About these data: all values are estimated by a machine-learned model of the named method and are neither calculated nor measured. Some random noise has been added.

With exchange and correlation described by surrogate r2SCAN, the bulk-to-interface transfer energy (dopant energy at the best interface site minus that in the semiconductor) for an interface between PtGe2 (CaCl2 type) and Si(110) containing interstitial F (remark: an idealized interface) is about -0.43 eV.
Surrogate r2SCAN+rVV10 predicts the relaxed separation energy per unit area for the Au(001)/rock salt-type NaF(001) stack with P at 0.92 monolayer coverage between the layers (remark: this method failed a lab check: a work of adhesion's change between two substrates) to be about 0.4 J/m².
For the 1NN complex of a single Mn interstitial with an interstitial Zn atom in C (Fd-3m), surrogate HSE06 gives the binding energy (energy released when two neutral defects form a neutral pair) as about 5.1 eV.
For one Li atom in an interstitial position placed at the Sc2Pt-on-Si(111) interface (remark: an idealized interface), the best-site segregation energy (interface minus semiconductor interior) at the surrogate r2SCAN level of theory is about -0.04 eV.
In the surrogate HSE06 description of the nearest-neighbour configuration of Cu on the Ge sublattice and F at a site normally held by Ge in germanium, the binding energy (drop in energy from two distant neutral defects to one neutral pair) is 1.42 eV.
The incremental binding energy (separate cluster and interstitial minus the combined complex, all neutral) obtained with surrogate HSE06 for the complex formed when interstitial O joins a single S4V defect in Si is 1.4 eV.
Within surrogate HSE06, the pair binding energy (energy of the isolated neutral defects minus that of the neutral pair) for the 1NN complex of substitutional C on the O site with an extra Cr atom between lattice sites in MgO (Fm-3m) comes to 6.8 eV.
For the interfacial dopant segregation energy for interstitial Li at an interface site in the Ti2Pd3/Si(001) stack (remark: an idealized interface), the surrogate r2SCAN value is about -0.75 eV.
Turning to Bi at a site normally held by Si where amorphous CaO meets Si(001) (remark: an idealized interface; a learned potential made the glass), the surrogate r2SCAN interface segregation energy (lowest-energy interface site minus semiconductor bulk site) amounts to -0.4 eV.
The value we adopt for the surrogate HSE06 binding energy of the nearest-neighbour configuration of Cr on the Ge sublattice and the Zn interstitial in Ge (Fd-3m) (remark: all defects neutral) is 2.0 eV.
Within the surrogate r2SCAN approximation, the energy of segregation (dopant at the optimal interface site minus dopant in the semiconductor) for interstitial F sitting between the TaIr3 film and the Si(110) surface (remark: an idealized interface) takes the value about -2.43 eV.
The surrogate r2SCAN prediction for the interface segregation energy (referenced to the dopant inside the semiconductor, negative if the best interface site attracts it) of Be at a site normally held by Ge at the interface of RhSi (FeSi type) on Ge(001) (remark: an idealized interface) is -1.0 eV.
For one Ag atom in place of a host Ge atom next to the W_Ge substitutional defect in SiGe, the surrogate HSE06 defect binding energy (pair and separate parts all uncharged, positive means bound) is about 0.4 eV.
Within surrogate HSE06, the pair binding energy (energy of the isolated neutral defects minus that of the neutral pair) for one Cu atom in an interstitial position immediately neighbouring the Ni-on-Si substitution in silicon comes to 1.7 eV.
